{"compound": "Nb3TaSi9Ge3N4O28", "space_group": "#8", "method": "ML-DFT (r2SCAN)", "estimated electronic band gap [eV]": 2.92}